Estimated by a model fitted to DFT

[estimated HSE06] β-Si3N4 [P63/m], Ca on Si's site next to interstitial vanadium (V, which isn't a vacancy) (remark: shallow levels aren't counted): transition level above valence band (0/-1) = 3.49 eV
[surrogate HSE06] zircon, ZrSiO4, P substituting for Si next to Se substituting for O (remark: shallow levels aren't counted): thermodynamic charge transition level (+1/-1) from the valence band = 5.31 eV